Within ML-r2SCAN, a largely disordered Sr3Al/a-Al2O3 stack, interfacial oxygen 2 nm⁻² (remark: a learned potential made the glass) is found to have a W_sep (unrelaxed) of 2.8 J m⁻². Within ML-r2SCAN, a crystalline WZrC2/a-ZrO2 stack (remark: a learned potential made the glass) is found to have a W_sep (unrelaxed) of 2.1 J m⁻². a WZn/a-ZrO2 stack was studied in ML-r2SCAN (remark: a learned potential made the glass), where its W_sep (unrelaxed) equals 1.3 J m⁻². a Ga3Al/a-HfSiO4 stack was studied in ML-r2SCAN (remark: a learned potential made the glass), where its W_sep (unrelaxed) equals 0.7 J m⁻². crystalline Ir3Au on amorphous Al2O3 was studied in ML-r2SCAN (remark: a learned potential made the glass), where its W_sep (unrelaxed) equals 1.1 J m⁻². a Bi3Ru/a-Al2O3 stack was studied in ML-r2SCAN (remark: a learned potential made the glass), where its W_sep (unrelaxed) equals 0.1 J m⁻². Within ML-r2SCAN, a crystalline HfZr/a-Al2O3 stack (remark: a learned potential made the glass) is found to have a W_sep (unrelaxed) of 4.0 J m⁻². Within ML-r2SCAN, a largely disordered Cd3Pd/a-Al2O3 stack (remark: a learned potential made the glass) is found to have a W_sep (unrelaxed) of 0.8 J m⁻². Within ML-r2SCAN, a crystalline W3YC4/a-ZrO2 stack (remark: a learned potential made the glass) is found to have a W_sep (unrelaxed) of 2.3 J m⁻². Within ML-r2SCAN, a Sr3Zn/a-HfO2 stack (remark: a learned potential made the glass) is found to have a W_sep (unrelaxed) of 2.5 J m⁻². Within ML-r2SCAN, a largely disordered InY/a-Al2O3 stack, interfacial oxygen 4.5 nm⁻² (remark: a learned potential made the glass) is found to have a W_sep (unrelaxed) of 3.3 J m⁻². an AuTi/a-HfSiO4 stack was studied in ML-r2SCAN (remark: a learned potential made the glass), where its W_sep (unrelaxed) equals 1.7 J m⁻². Within ML-r2SCAN, a SrTi/a-ZrO2 stack (remark: a learned potential made the glass) is found to have a W_sep (unrelaxed) of 3.4 J m⁻². Within ML-r2SCAN, a V3Hf/a-Al2O3 stack (remark: a learned potential made the glass) is found to have a W_sep (unrelaxed) of 3.5 J m⁻². a Pd3In/a-HfSiO4 stack was studied in ML-r2SCAN (remark: a learned potential made the glass), where its W_sep (unrelaxed) equals 0.6 J m⁻². Within ML-r2SCAN, largely disordered NiTl on amorphous ZrO2 with 2 O/nm² between them (remark: a learned potential made the glass) is found to have a W_sep (unrelaxed) of 1.2 J m⁻². Within ML-r2SCAN, a Sr3Ir/a-ZrO2 stack (remark: a learned potential made the glass) is found to have a W_sep (unrelaxed) of 2.7 J m⁻². Within ML-r2SCAN, crystalline IrAlC2 on amorphous HfO2 with 4.5 O/nm² between them (remark: a learned potential made the glass) is found to have a W_sep (unrelaxed) of 3.5 J m⁻². Within ML-r2SCAN, Sc3Hf on amorphous HfO2 (remark: a learned potential made the glass) is found to have a W_sep (unrelaxed) of 4.2 J m⁻². a Bi3Ir/a-ZrO2 stack was studied in ML-r2SCAN (remark: a learned potential made the glass), where its W_sep (unrelaxed) equals 0.1 J m⁻². Within ML-r2SCAN, a TiV/a-Al2O3 stack, interfacial oxygen 7 nm⁻² (remark: a learned potential made the glass) is found to have a W_sep (unrelaxed) of 2.2 J m⁻². Within ML-r2SCAN, a Sr3Ir/a-Al2O3 stack, interfacial oxygen 4.5 nm⁻² (remark: a learned potential made the glass) is found to have a W_sep (unrelaxed) of 2.3 J m⁻². Within ML-r2SCAN, a largely disordered Pb3Al/a-ZrO2 stack (remark: a learned potential made the glass) is found to have a W_sep (unrelaxed) of 0.9 J m⁻². Within ML-r2SCAN, a crystalline W3AlN4/a-Al2O3 stack, interfacial oxygen 4.5 nm⁻² (remark: a learned potential made the glass) is found to have a W_sep (unrelaxed) of 4.0 J m⁻². Within ML-r2SCAN, a Be3Mo/a-Al2O3 stack (remark: a learned potential made the glass) is found to have a W_sep (unrelaxed) of 2.7 J m⁻². Within ML-r2SCAN, a Pd3In/a-ZrO2 stack (remark: a learned potential made the glass) is found to have a W_sep (unrelaxed) of 0.9 J m⁻². Within ML-r2SCAN, a Fe3Tc/a-ZrO2 stack, interfacial oxygen 4.5 nm⁻² (remark: a learned potential made the glass) is found to have a W_sep (unrelaxed) of 2.7 J m⁻². Within ML-r2SCAN, a Rh3Al/a-Al2O3 stack (remark: a learned potential made the glass) is found to have a W_sep (unrelaxed) of 1.7 J m⁻². Zn3Ni on amorphous HfO2 was studied in ML-r2SCAN (remark: a learned potential made the glass), where its W_sep (unrelaxed) equals 1.0 J m⁻². Within ML-r2SCAN, MgSi on amorphous SiO2 (remark: a learned potential made the glass) is found to have a W_sep (unrelaxed) of 1.4 J m⁻². Within ML-r2SCAN, a Mo3Tc/a-Al2O3 stack (remark: a learned potential made the glass) is found to have a W_sep (unrelaxed) of 2.3 J m⁻².